Estimates, from a fitted model

# ML-estimated band-gap energy [electronvolts]; ML-estimated bulk modulus [gigapascals]; ML-estimated volume per atom V₀ [Å³ per atom]; ML-estimated formation enthalpy [eV/atom]; ML-estimated rigidity modulus [GPa]
BaSrCdAs2: 1.1 42 30.0 -1.07 26
KCd$_4$B$_3$Te$_9$: 1.6 22 30.6 -0.26 10
ScK$_3$S$_3$: 2.9 28 28.5 -1.71 12
BiSnBSe$_4$: 1.1 27 25.7 -0.33 13
Cs3 Se4 Ta1: 2.8 14 39.8 -1.34 5.8
Al1 S5 Sm1 Sr2: 3.3 55 23.9 -2.14 30
Mg$_{1.8}$In$_{0.2}$B$_{25}$: 1.4 200 7.71 -0.13 180
Ca$_5$Ti$_2$N$_{5.95}$I$_{0.05}$: 2.3 90 15.66 -1.39 50
CuF$_{1.3}$Cl$_{0.7}$: 2.8 33 15.09 -1.42 17
Gd$_{1.34}$Sc$_{0.66}$Se$_3$: 1.1 71 24.4 -2.03 33
LiInCl$_4$O$_{12}$: 6.2 18 14.63 -0.46 11
SnTa$_{1.95}$Nb$_{0.05}$O$_6$ (No. 15): 2.8 130 12.84 -2.70 68
Sr3SiSb1.98B0.02Se8: 1.4 35 27.8 -1.16 17
Bi$_2$GaIO$_4$: 2.2 76 17.29 -1.46 36
Cu$_{1.6}$Zn$_{0.4}$GeSe$_3$: 1.2 62 22.0 -0.39 26
CdAl$_8$Ni$_3$O$_{16}$: 3.9 220 9.57 -2.86 90
Nd0.25La0.75CTeO: 1.8 48 21.7 -1.77 23
CsGe$_2$P$_3$: 1.3 31 26.4 -0.32 20
Sn$_3$Ga$_4$Li$_4$Sr$_2$S$_{16}$: 2.7 34 22.6 -1.15 20
InGeSe3: 1.6 38 25.4 -0.50 17
KSbPt$_2$Se$_6$: 1.2 26 25.9 -0.47 13
SrSiP$_2$: 1.9 61 22.7 -0.85 29
Sb1.95Cr0.05Te3: 0.27 35 31.7 -0.12 18
Se$_{0.33}$Te$_{0.67}$: 0.73 20 30.6 -0.03 15